Estimates for ideal, clean interfaces

Pm-3m LaPb3(110) on Fm-3m Rb2Se(111) / ML-predicted r2SCAN+rVV10 (remark: this method failed a lab check: work of separation) / work of separation W_sep: 0.47 J/m2
dihafnium sulfide (0001) [P6₃/mmc]/lithium fluoride (100) [Fm3̄m] junction / ML-predicted r2SCAN+rVV10 (remark: this method failed a lab check: work of separation) / work of separation W_sep: 0.58 J/m2
tantalum disilicide (101̄1) [P6₄22]/cobalt monogermanide (100) [C2/m] junction / ML-predicted r2SCAN+rVV10 / work of separation W_sep: 3.15 J/m2
ScPd₃(111) [Pm3̄m]/Ca₃Ti₂O₇(110) [Cmc2₁] junction / ML-predicted r2SCAN+rVV10 (remark: this method failed a lab check: work of separation) / work of separation W_sep: 1.43 J/m2